Estimates, from a fitted model

Columns: ML-estimated highest phonon frequency [cm-1]; ML-estimated Debye temperature θ_D [K]; ML-estimated total thermal conductivity [W m⁻¹ K⁻¹]; ML-estimated formation energy [eV atom⁻¹]; ML-estimated bulk modulus K [GPa]
TiCoCs₄C₈N₈Cl₃: 1922, 208, 1.21, -0.53, 21
AgLiN₂: 1353, 285, 10.4, 0.16, 45
VC₀.₈₂₆₅Ga₀.₀₄₃₅: 775, 772, 15.2, -0.57, 240
Ti₂Sr₅SeO₁₂: 803, 465, 1.59, -2.97, 120
Mg₂V₀.₉P₁.₁O₇: 1214, 585, 3.24, -2.78, 90
Nb₅Ca₁₆N₁₉: 809, 470, 4.55, -1.27, 100
Lu₀.₉₉₅Ho₀.₀₀₅VO₄: 900, 410, 7.6, -3.15, 150
Sr2ZnAs2: 211, 272, 1.52, -1.05, 48